Within ML-r²SCAN with HSE06's shift, amorphous P35Ga14Te51 (remark: a learned potential made the glass; this method failed a lab check) is found to have an estimated Tauc-plot optical bandgap of 0.68 eV.
Within ML-r²SCAN+rVV10, a PtO2(100) [Pnnm]/HoS(100) [Fm-3m] junction (remark: this method failed a lab check) is found to have a work of interfacial separation of 4.63 J/m².
Within ML-r²SCAN+rVV10, Pnma GdScO3(110) on Fd-3m Ge(110) (remark: this method failed a lab check) is found to have a work of interfacial separation of 1.42 J/m².
BL TaMn2Te2 was studied in ML-r²SCAN+rVV10 (remark: this method failed a lab check), where its interlayer separation energy equals 0.354 J/m².